{"compound": "SrMg2O3", "space_group": "P42/mnm", "system": "vacancy-mediated oxygen self-diffusion, ion charge: -2, path: the easiest", "method": "ML-HSE06 on a learned potential's paths", "migration energy ΔE_m [eV]": 0.90}
{"compound": "a-GeO1.71N0.19/single-layer MoS2", "method": "ML-r2SCAN with hybrid band edges", "remark": "a learned potential made the glass; this method failed a lab check", "E_c(Ge1O1.71N0.19) - E_c(MoS2) [eV]": 0.63}
{"compound": "glassy Hf0.69Zr0.14Ba0.12Nb0.05O1.91", "method": "ML-r2SCAN+rVV10", "remark": "a learned potential made the glass", "mass density (ρ) [g/cm³]": 8.01}
{"compound": "MnS", "space_group": "Cmcm", "method": "ML-r2SCAN and r2SCAN+rVV10", "high-frequency dielectric constant": 7.54}